{"formula": "ZnxMg1−xS (x = 0.1875)/ZnSe1−xTex (x = 0.0625) heterojunction, strained to Si0.25Ge0.75 (001)", "xc": "ML-HSE06+SOC", "remark": "this method failed a lab check", "VBM of Zn0.1875Mg0.8125S relative to ZnSe0.9375Te0.0625 [eV]": -1.59}
{"formula": "I41/a CaZnF4(112) on R-3m NaHoS2(0001)", "xc": "ML-r²SCAN+rVV10 with HSE06 band edges", "remark": "4f levels left out", "VBM of CaZnF4 relative to NaHoS2 [eV]": -5.04}
{"formula": "Ba14Zn2Sn6Au11", "sg": "P-4m2", "xc": "ML-r2SCAN", "formation enthalpy [eV atom⁻¹]": -0.75}
{"formula": "Ti2CuBi3(110)", "sg": "P-4m2", "xc": "ML-RPBE", "RPBE adsorption energy of H [eV]": -0.34}
{"formula": "Al0.0625Ga0.9375P/GaAs on AlP(001)", "xc": "ML-HSE06+SOC", "remark": "this method failed a lab check", "VBM of Al0.0625Ga0.9375P relative to GaAs [eV]": -0.72}
{"formula": "Ba in Co at 500 K", "xc": "ML-r2SCAN", "segregation free energy at grain boundaries (ΔF_seg) [eV]": -2.22}
{"formula": "cubic zinc peroxide", "case": "N on the O site", "xc": "ML-r²SCAN with HSE06 band edges", "remark": "further charges may be stable", "(0/-) level relative to the valence band maximum [eV]": 2.06}
{"formula": "Sc28Nb3Co7CuPd9", "sg": "Cmm2", "xc": "ML-r2SCAN", "formation enthalpy [eV atom⁻¹]": -0.40}
{"formula": "HfMn on a-ZrO2", "xc": "ML-r2SCAN", "remark": "a learned potential made the glass", "unrelaxed work of separation [J/m^2]": 3.98}
{"formula": "Sc6Ga2C(0001)", "sg": "P-3m1", "xc": "ML-r2SCAN", "work function Φ [eV]": 3.66}
{"formula": "glassy Hf24.1Si13O40.9N22", "xc": "ML-r²SCAN+rVV10", "remark": "a learned potential made the glass", "density [g/cm³]": 7.52}
{"formula": "Na2MoO4 (sodium molybdate)", "sg": "Pnma", "case": "Fe on the Mo site", "xc": "ML-r²SCAN with HSE06 band edges", "remark": "further charges may be stable", "(0/-) level relative to the valence band maximum [eV]": 3.26}